Estimates for ideal, clean interfaces

{"compound": "Pnma PtSi(101) on Pnma SrCaGe(001)", "method": "ML-predicted r²SCAN+rVV10", "remark": "this method failed a lab check: work of separation", "interfacial work of separation [J m-2]": 1.99}
{"compound": "film of Ta2AlC (0001) [P6_3/mmc] on Co2AlSi2 (11-20) [P-3m1]", "method": "ML-predicted r²SCAN+rVV10", "interfacial work of separation [J m-2]": 4.64}
{"compound": "film of Ge2ON2 (110) [Cmc2_1] on Ba3GeO (010) [Pnma]", "method": "ML-predicted r²SCAN+rVV10", "interfacial work of separation [J m-2]": 2.59}
{"compound": "film of AlP (111)A [F-43m] on CaCd2As2 (0001) [P-3m1]", "method": "ML-predicted r²SCAN+rVV10", "interfacial work of separation [J m-2]": 0.88}
{"compound": "Im-3m W(111) on C2/c BiO2(111)", "method": "ML-predicted r²SCAN+rVV10", "remark": "this method failed a lab check: work of separation", "interfacial work of separation [J m-2]": 6.05}
{"compound": "Fm-3m ScSe(100) on Pnma SrRuO3(010)", "method": "ML-predicted r²SCAN+rVV10", "interfacial work of separation [J m-2]": 4.35}
{"compound": "P42/mnm MoO2(100) on Fm-3m CrN(100)", "method": "ML-predicted r²SCAN+rVV10", "remark": "this method failed a lab check: work of separation", "interfacial work of separation [J m-2]": 0.94}
{"compound": "Ta2Si (112)–Al (111) interface", "method": "ML-predicted r²SCAN+rVV10", "remark": "this method has passed no lab check, and failed one on pairs that react", "interfacial work of separation [J m-2]": 3.01}
{"compound": "film of TaAs2 (20-1) [C2/m] on MgCN2 (01-12) [R-3m]", "method": "ML-predicted r²SCAN+rVV10", "remark": "this method failed a lab check: work of separation", "interfacial work of separation [J m-2]": 0.47}
{"compound": "film of CoGa (110) [Pm-3m] on SiC2N4 (110) [Pn-3m]", "method": "ML-predicted r²SCAN+rVV10", "remark": "this method failed a lab check: work of separation", "interfacial work of separation [J m-2]": 0.44}
{"compound": "film of NiB (010) [Cmcm] on FePt (001) [P4/mmm]", "method": "ML-predicted r²SCAN+rVV10", "interfacial work of separation [J m-2]": 4.61}
{"compound": "Cmcm HfTe5(010) on Fm-3m Al(110)", "method": "ML-predicted r²SCAN+rVV10", "interfacial work of separation [J m-2]": 0.53}
{"compound": "film of Cr5B3 (101) [I4/mcm] on TaN (10-11) [P-62m]", "method": "ML-predicted r²SCAN+rVV10", "interfacial work of separation [J m-2]": 5.54}
{"compound": "film of Y6WO12 (11-20) [R-3] on BaBr2 (001) [Pnma]", "method": "ML-predicted r²SCAN+rVV10", "interfacial work of separation [J m-2]": 0.77}
{"compound": "Pnma NiSi(111) on P-3m1 TiSe2(0001)", "method": "ML-predicted r²SCAN+rVV10", "interfacial work of separation [J m-2]": 1.29}
{"compound": "film of LaGa2 (10-12) [P6/mmm] on BaO2 (001) [I4/mmm]", "method": "ML-predicted r²SCAN+rVV10", "remark": "this method failed a lab check: work of separation", "interfacial work of separation [J m-2]": 1.72}
{"compound": "R-3m Y2C(0001) on P6/mmm Li3N(10-10)", "method": "ML-predicted r²SCAN+rVV10", "remark": "this method failed a lab check: work of separation", "interfacial work of separation [J m-2]": 0.99}
{"compound": "P63/mmc Ru(10-10) on R-3m NaHoS2(10-14)", "method": "ML-predicted r²SCAN+rVV10", "remark": "this method failed a lab check: work of separation", "interfacial work of separation [J m-2]": 1.85}
{"compound": "R-3m RbTmO2(10-14) on Fd-3m Bi2Sn2O7(110)", "method": "ML-predicted r²SCAN+rVV10", "interfacial work of separation [J m-2]": 0.99}
{"compound": "Be(0001) on MoSi2(101) (molybdenum disilicide structure)", "method": "ML-predicted r²SCAN+rVV10", "remark": "this method has passed no lab check, and failed one on pairs that react", "interfacial work of separation [J m-2]": 2.91}
{"compound": "Fd-3m HfW2(100) on Cmcm ScGe(111)", "method": "ML-predicted r²SCAN+rVV10", "interfacial work of separation [J m-2]": 3.85}
{"compound": "film of TiAl3 (001) [I4/mmm] on CoGe2 (201) [Cmce]", "method": "ML-predicted r²SCAN+rVV10", "interfacial work of separation [J m-2]": 3.29}
{"compound": "film of HfSe3 (001) [P2_1/m] on BiO2 (100) [C2/c]", "method": "ML-predicted r²SCAN+rVV10", "interfacial work of separation [J m-2]": 0.23}
{"compound": "film of Co (111) [Fm-3m] on GaN (10-10) [P6_3mc]", "method": "ML-predicted r²SCAN+rVV10", "remark": "this method failed a lab check: work of separation", "interfacial work of separation [J m-2]": 2.32}